ML-HSE06 predicts that tetragonal Y2Sc2Hg2O [I4/mmm] has an estimated bandgap energy of 0.00 eV. ML-r²SCAN predicts that arsenopyrite-type RuSbS has a direction-averaged coefficient of linear thermal expansion (CLTE) at 300 K of 6.6 ppm/K. ML-r²SCAN predicts that tetragonal Ca2ScRh4Sb3 [P-4m2] has an estimated bandgap energy of 0.00 eV. ML-r²SCAN+D3 predicts that amorphous germanium-silicon-tellurium (7 at.% Ge, 16 at.% Si and 77 at.% Te) (remark: a learned potential made the glass) has an energy of formation per atom of 0.06 eV/atom.